These calculated values have been blurred a little, so none is exact

{"compound": "beta-Ga2O3", "system": "C_O–V_O pair", "method": "approximate HSE06", "(0/2-) defect level above the top of the valence band [eV]": 3.96}
{"compound": "monoclinic HfO2", "space_group": "P21/c", "system": "In_Hf–S_O pair", "method": "approximate HSE06", "remark": "In_Hf–S_O(+5) can rearrange into a lower defect; In_Hf–S_O(+5) may not be converged; a level of In_Hf–S_O may be missing", "(5+/3+) defect level above the top of the valence band [eV]": 1.1}
{"compound": "InGaZnO4", "space_group": "P2/m", "system": "N_O–N_O pair, long-range-ordered alloy", "method": "approximate HSE06", "remark": "N_O–N_O(+4) can rearrange into a lower defect; N_O–N_O(+4) may not be converged; N_O(+4) may not be converged", "E_bind (N_O⁰ + N_O⁴⁺ → (N_O–N_O)⁴⁺, energy released on pairing) [eV]": 3.3}
{"compound": "2H-MoS2", "space_group": "P63/mmc", "system": "F on S's site next to a vacancy of S", "method": "approximate HSE06", "E_bind (F_S⁰ + V_S⁰ → (F_S–V_S)⁰, energy released on pairing) [eV]": 0.62}